Calculated results with some random noise added

diamond cubic Si (space group Fd-3m), Zn on Si's site next to interstitial Fe | approximate DFT-HSE06 | binding energy (positive if they attract) (between neutral defects) 1.95 eV
monoclinic zirconium(IV) oxide, Ti substituting for Zr adjacent to a Zr vacancy | approximate DFT-HSE06 (remark: the host may rearrange around Ti_Zr–v_Zr(-2); Ti_Zr–v_Zr can rearrange into a lower defect; the host may rearrange around v_Zr(-2); v_Zr can rearrange into a lower defect) | binding energy (positive if they attract) (Ti_Zr(0) + v_Zr(-2) → Ti_Zr–v_Zr(-2)) 0.98 eV